| formula | space group | case | functional | remark | result |
|---|---|---|---|---|---|
| monoclinic cesium bismuth antimonide (Cs₂BiSb) | #14 | - | ML-r²SCAN | - | estimated energy band gap 0.65 eV |
| 1L MoSi₂N₄/PtTe interface | - | - | ML-r2SCAN+rVV10 | - | unrelaxed work of separation W_sep 0.30 J/m^2 |
| Sn(100)/rock salt-type ScN(001) | - | - | ML-r2SCAN+rVV10 with HSE06 band edges | - | barrier height ΦBn -0.35 eV |
| RbOH·H2O | Cmc21 | Ba on Rb's site, in the growth that favours it most | ML-r2SCAN with HSE06 band edges | further charges may be stable | formation energy (EF = Eg/2) 0.41 eV |
| Al₀.₅₆₂₅Ga₀.₄₃₇₅As₀.₆₈₇₅Sb₀.₃₁₂₅/In₀.₉₃₇₅Ga₀.₀₆₂₅As₀.₅P₀.₅ interface, (001) orientation, at the in-plane lattice constant of GaP₀.₅Sb₀.₅ | - | - | ML-HSE06 with spin–orbit coupling | this method failed a lab check | Ev(Al₀.₅₆₂₅Ga₀.₄₃₇₅As₀.₆₈₇₅Sb₀.₃₁₂₅) - Ev(In₀.₉₃₇₅Ga₀.₀₆₂₅As₀.₅P₀.₅) 0.15 eV |
| monoclinic intermetallic YPd₂Sn₂(100) surface | #11 | - | ML-r²SCAN | - | electron work function 4.26 eV |
| MoWSe4 | Cmcm | Se vacancy, in the growth that favours it most | ML-r2SCAN+rVV10 with HSE06 band edges | further charges may be stable | formation energy (EF = Eg/2) 2.05 eV |
| monoclinic Cu₂HgGeSeS₃ | #8 | Ge-site Te (TeGe) | ML-HSE | further charges may be stable | (+/0) CTL above the VBM 0.71 eV |
| P-3m1 SrMg2Sb2(10-11) on P21/c ZnAs2(100) | - | - | ML-r2SCAN+rVV10 with HSE06 band edges | - | Ev(SrMg₂Sb₂) - Ev(ZnAs₂) 0.02 eV |
| W(110)/CuAl2-type Ni₂B(101) | - | - | ML-r2SCAN+rVV10 | this method failed a lab check | ideal work of separation 5.22 J/m^2 |
| P-6m2 MoP(10-10) on a P-3m1 ThCu₂P₂(0001) substrate | - | - | ML-r2SCAN+rVV10 | this method failed a lab check | ideal work of separation 1.27 J/m^2 |
| NaTaO3/Ca0.5Pb0.5Hf0.25Ge0.75O3 on CaTiO3(001) | - | - | an ML model of a dielectric-dependent hybrid with spin–orbit coupling | this method failed a lab check | Ec(Ca₀.₅Pb₀.₅Hf₀.₂₅Ge₀.₇₅O₃) - Ec(NaTaO₃) 0.54 eV |
| amorphous Si-Al-Sr-O-N (cation ratio Si:Al:Sr = 60:36:4, N/(N+O) = 0.29) | - | - | ML-r²SCAN | a learned potential made the glass | formation energy -2.39 eV/atom |
| R-3m GeSb₂Te₄(0001)/F-43m CuI(110) stack | - | - | ML-r2SCAN+rVV10 with HSE06 band edges | - | Ev(GeSb₂Te₄) - Ev(CuI) 0.41 eV |
| tetragonal La₂GeTe | #123 | - | ML-r2SCAN+rVV10 | - | bare plasma frequency ωpl 1.60 eV |
| C2/m As₂Te₃(100) on a F-43m CdTe(110) substrate | - | - | ML-r2SCAN+rVV10 | this method failed a lab check | ideal work of separation 0.19 J/m^2 |
| amorphous Si-Hf-O-N (cation ratio Si:Hf = 91:9, N/(N+O) = 0.18) | - | - | ML-r2SCAN+rVV10 | a learned potential made the glass | modulus of elasticity 95 GPa |
| rhombohedral Mg₃GeSb₄(CF₄)₄F₁₈ | #148 | - | ML-r2SCAN+rVV10 | - | compression modulus 19.8 GPa |
| triclinic Sr₂FeBi₂SbO₉(110) surface | #2 | - | ML-r²SCAN | - | valence band maximum below the vacuum level 4.51 eV |
| SnBi3 | R-3m | - | ML-r2SCAN+rVV10 | - | shear modulus 15.0 GPa |
| monoclinic francium chloride (FrCl₄) | #14 | - | ML-r2SCAN+rVV10 | without LO-TO splitting | highest Γ-point phonon frequency 389 1/cm |
| 1L SnO/Ir(110) interface | - | - | ML-r2SCAN+rVV10 with HSE06 band edges | this method failed a lab check | barrier height ΦBn 2.10 eV |
| InSbSe | Pnma | Ge on Sb's site, in the growth that favours it most | ML-r2SCAN with HSE06 band edges | further charges may be stable | formation energy (EF = Eg/2) 0.74 eV |
| Bi2NiGeO6 | P21/c | - | ML-r2SCAN+U | - | compression modulus 172 GPa |
| Ba2MnNiAg2O6 | P-1 | - | ML-r²SCAN | - | ΔHf -1.76 eV/atom |
| orthorhombic Mg₂InPN₄(110) surface | #31 | - | ML-r²SCAN | - | surface formation energy 1.51 J/m^2 |
| cubic magnesium beryllium oxide (Mg₂₆BeO₂₇) | #225 | (110)-oriented surface | an ML model of the study of adsorption in HSE06 (starting from r2SCAN's structures) | - | H₂O adsorption energy (HSE06) -1.29 eV |
| 1L WSSe (Se side down)/TiTe₂ interface | - | - | ML-r2SCAN+rVV10 | - | unrelaxed work of separation W_sep 0.28 J/m^2 |
| tetragonal magnesium beryllium oxide (Mg₃BeO₄) | #121 | - | ML-r²SCAN | without LO-TO splitting | highest Γ-point phonon frequency 694 1/cm |
| InP/Al₀.₄₃₇₅In₀.₅₆₂₅As interface, (001) orientation, at the in-plane lattice constant of InAs | - | - | ML-HSE06 with spin–orbit coupling | this method failed a lab check | Ec(In₀.₅₆₂₅Al₀.₄₃₇₅As) - Ec(InP) 0.09 eV |
| tetragonal lithium zinc sulfide (Li₄Zn₃S₅) | #119 | (100)-oriented surface, from the bulk band edges | ML-HSE | - | valence band maximum below the vacuum level 6.31 eV |
| hexagonal Mo₂SiAs(11-24) surface | #187 | - | ML-GGA-PBEsol | - | surface formation energy 2.36 J/m^2 |